# Machine-learning estimates for possibly hypothetical materials (not first-principles results)

According to ML-DFT (r2SCAN), Hf12Zn5In10Ni3 in Immm has an interband ε2 (5 eV) of 10.0.
At the ML-DFT (r2SCAN) level, NbCr in Pm-3m shows an interband ε2 (5 eV) of 14.5.
At the ML-DFT (r2SCAN) level, tetragonal La4CuGe4Pt in I41/amd shows an interband ε2 (5 eV) of 9.0.
According to ML-DFT (r2SCAN), GeCu3Pb2 in Cmmm has an interband ε2 (5 eV) of 6.45.
According to ML-DFT (r2SCAN), tetragonal BiNi2V in P4/nmm has an interband ε2 (5 eV) of 7.45.
According to ML-DFT (r2SCAN), rhombohedral Au4Mg3 in R-3 has an interband ε2 (5 eV) of 3.44.
According to ML-DFT (r2SCAN), orthorhombic AlFe2B2Ir8Pt3 in Amm2 has an interband ε2 (5 eV) of 8.31.
According to ML-DFT (r2SCAN), Ca2SnInO in P4/mmm has an interband ε2 (5 eV) of 5.10.
At the ML-DFT (r2SCAN) level, monoclinic AgPtCa4 in C2/c shows an interband ε2 (5 eV) of 3.75.
At the ML-r²SCAN+U level, YCu2O6 in P-31m shows an interband ε2 (5 eV) of 2.71.
According to ML-DFT (r2SCAN), tetragonal PdFe5Ta4 in P4/mmm has an interband ε2 (5 eV) of 12.6.
According to ML-DFT (r2SCAN), hexagonal Ti6BTe2 in P-62m has an interband ε2 (5 eV) of 8.7.
At the ML-DFT (r2SCAN) level, LaIrCoAl2 in P4/nmm shows an interband ε2 (5 eV) of 6.55.
At the ML-DFT (r2SCAN) level, Sr2Pd4SnSb3 in P-4m2 shows an interband ε2 (5 eV) of 7.03.
At the ML-DFT (r2SCAN) level, cubic Fe4ScP in F-43m shows an interband ε2 (5 eV) of 8.7.
At the ML-DFT (r2SCAN) level, Sc6ZnCuNi in Immm shows an interband ε2 (5 eV) of 5.83.
According to ML-DFT (r2SCAN), hexagonal Ti6C5Sb in P63/mmc has an interband ε2 (5 eV) of 12.0.
According to ML-DFT (r2SCAN), Ga2Fe2CoPdAu2 in Pmm2 has an interband ε2 (5 eV) of 7.53.
At the ML-DFT (r2SCAN) level, La5Y2In8NiRh8 in Immm shows an interband ε2 (5 eV) of 6.82.
According to ML-DFT (r2SCAN), W2Rh3Ir3 in Pm has an interband ε2 (5 eV) of 12.3.
According to ML-DFT (r2SCAN), trigonal Pd5YP3 in P-3m1 has an interband ε2 (5 eV) of 7.03.
At the ML-DFT (r2SCAN) level, orthorhombic MoHfB2 in Amm2 shows an interband ε2 (5 eV) of 12.0.
According to ML-DFT (r2SCAN), tetragonal Bi2Au2Ti in P4/mbm has an interband ε2 (5 eV) of 6.82.
At the ML-DFT (r2SCAN) level, CaMg11GaPt7 in R3m shows an interband ε2 (5 eV) of 4.15.
According to ML-r²SCAN+rVV10, rhombohedral MnTe2 in R-3 has an interband ε2 (5 eV) of 6.86.
According to ML-DFT (r2SCAN), Ba3La2Ge3Pt7Au9 in C2/m has an interband ε2 (5 eV) of 6.50.
According to ML-DFT (r2SCAN), Ba3SrAs3 in P63/mmc has an interband ε2 (5 eV) of 7.48.
At the ML-DFT (r2SCAN) level, orthorhombic Al10Mn2Ca in Fmmm shows an interband ε2 (5 eV) of 7.04.
According to ML-DFT (r2SCAN), tetragonal Ag3HfGa4 in P4/mmm has an interband ε2 (5 eV) of 5.39.
According to ML-DFT (r2SCAN), monoclinic Th6CAs5 in C2/m has an interband ε2 (5 eV) of 10.6.
At the ML-DFT (r2SCAN) level, La2Ge3Ga4Sn in I4mm shows an interband ε2 (5 eV) of 6.77.
At the ML-DFT (r2SCAN) level, monoclinic Ni4Y2SrGe2 in C2/m shows an interband ε2 (5 eV) of 6.41.